## Y2Sc2C3 in I213
ML-r2SCAN results
ion-clamped dielectric constant (r²SCAN): 15.0

## Sr3In2P4 in C2/c
ML-HSE06 results
clamped-ion dielectric permittivity ε(∞): 7.92

## Ba2Ni6ZnGe in R-3
ML-r2SCAN results
formation energy: -0.15 eV atom⁻¹

## film of Pm-3m NiAl(110) on Pm-3m SrZrO3(100)
ML-r2SCAN+rVV10 with HSE06 band edges results
remark: this method failed a lab check
Schottky barrier to the conduction band: 1.60 eV

## Ta3Sb/AlGaN2(0001) Schottky contact
ML-r2SCAN with HSE06 band edges results
remark: this method failed a lab check
Schottky barrier to the conduction band: 1.23 eV

## amorphous indium gallium tin oxide (In0.46Ga0.31Sn0.23O1.615)
ML-r2SCAN results
remark: a learned potential made the glass
static dielectric constant ε0: 14.6

## Ag3TaTe4 in P-43m, tellurium vacancy
ML-HSE06 results
remark: further charges may be stable
acceptor level (0/1-) above Ev: 1.66 eV

## bilayer HgMgAsBr
ML-r2SCAN+rVV10 results
remark: this method failed a lab check
work of separation: 0.296 J/m^2

## In0.625Ga0.375As–InAs0.625P0.375 heterointerface, strained to ZnSe (001)
ML-HSE06+SOC results
remark: this method failed a lab check
Ec(InAs0.625P0.375) - Ec(In0.625Ga0.375As): 0.05 eV

## SrCa3Pt in Cmmm, (201) slab
ML-r2SCAN results
γ_surf: 0.49 J/m^2

## InSi2Mo2W2C in P4/mmm
ML-r2SCAN results
estimated bandgap: 0.00 eV

## Cu(110)/WSe2 monolayer
ML-r2SCAN+rVV10 results
unrelaxed W_sep: 0.89 J/m^2